Learned estimates of DFT results for known or invented materials (not simulated directly).

At the ML-r2SCAN meta-GGA level, CoBO3 (space group C2/c) (remark: without LO-TO splitting) shows a highest zone-center phonon frequency of 1160 cm⁻¹.

At the ML-HSE06 hybrid DFT level, RbBaLuIrO6 (space group F-43m) (remark: without LO-TO splitting) shows a highest zone-center phonon frequency of 799 cm⁻¹.

According to ML-r2SCAN meta-GGA, LuPtNb (space group Cmcm) (remark: without LO-TO splitting) has a highest zone-center phonon frequency of 196 cm⁻¹.

According to ML-r2SCAN+rVV10, BiSr2 (space group I4/mmm) (remark: without LO-TO splitting) has a highest zone-center phonon frequency of 135 cm⁻¹.

At the ML-r2SCAN meta-GGA level, RaGe6ON8 (space group Imm2) (remark: without LO-TO splitting) shows a highest zone-center phonon frequency of 963 cm⁻¹.

According to ML-r2SCAN meta-GGA, Ba7Sb7Te43Mo7O2 (space group P21/c) (remark: without LO-TO splitting) has a highest zone-center phonon frequency of 429 cm⁻¹.

According to ML-r2SCAN+rVV10, MnFeTe2 (space group P-4m2) (remark: without LO-TO splitting) has a highest zone-center phonon frequency of 230 cm⁻¹.

At the ML-r2SCAN+U level, FeCu2SbO6 (space group R3m) (remark: without LO-TO splitting) shows a highest zone-center phonon frequency of 724 cm⁻¹.

At the ML-r2SCAN+U level, Tm2Ni8Sb3Pd3O24 (space group P63/mmc) (remark: without LO-TO splitting) shows a highest zone-center phonon frequency of 733 cm⁻¹.

According to ML-r2SCAN meta-GGA, ZnSH2F (space group I4mm) (remark: without LO-TO splitting) has a highest zone-center phonon frequency of 3282 cm⁻¹.

According to ML-r2SCAN+U, Mg11V6O26 (space group P-1) (remark: without LO-TO splitting) has a highest zone-center phonon frequency of 959 cm⁻¹.

At the ML-r2SCAN meta-GGA level, La5Cd2H24C15N8O8 (space group P-1) (remark: without LO-TO splitting) shows a highest zone-center phonon frequency of 3584 cm⁻¹.

According to ML-r2SCAN meta-GGA, W2MgHfK2O10 (space group P2/m) (remark: without LO-TO splitting) has a highest zone-center phonon frequency of 932 cm⁻¹.

According to ML-r2SCAN+U+rVV10, MnZr6Se2 (space group P-62m) (remark: without LO-TO splitting) has a highest zone-center phonon frequency of 251 cm⁻¹.

According to ML-r2SCAN+U, FeMnO3 (space group P-1) (remark: without LO-TO splitting) has a highest zone-center phonon frequency of 653 cm⁻¹.

According to ML-r2SCAN meta-GGA, Cr3Zn3Sc6Hf2P14 (space group Pmm2) (remark: without LO-TO splitting) has a highest zone-center phonon frequency of 395 cm⁻¹.